Estimates from a network trained on simulations for real and hypothetical materials:

an ML model of a learned potential gives amorphous Ga–As–Sb–Te (16 at.% Ga, 9 at.% As, 7 at.% Sb and 68 at.% Te) a mass per unit volume of 5.52 g/cm^3. ML-r2SCAN+rVV10 predicts that CaSO₄(010)/AlGaAs₂(100) [zincblende (110)] (remark: this method failed a lab check) has an interface separation energy of 0.42 J m⁻². ML-DFT (r2SCAN) gives Ga₂Au₃Y (P-3m1) a formation enthalpy of -0.51 eV/atom. ML-r2SCAN+rVV10 gives amorphous W–Sb–Se (10 at.% W, 27 at.% Sb and 63 at.% Se) (remark: a learned potential made the glass) a ΔE_form of -0.25 eV/atom. ML-r2SCAN+rVV10 with HSE06 band edges gives the Au(111)/GaSb(100) interface (remark: this method failed a lab check) an electron Schottky barrier of 0.59 eV. ML-r2SCAN+rVV10 predicts that amorphous Ag15S49Te36 (remark: a learned potential made the glass) has a density (d) of 4.89 g/cm^3. ML-DFT (r2SCAN) predicts that a neutral missing Sr atom in Hf₄₄SrB₉₀ (Cmmm) (Sr-rich) has an E_form of 2.65 eV. ML-r2SCAN+rVV10 gives ZnBi₂K₂S₅ (Pnma) an effective mass (holes) of 1.48 m₀.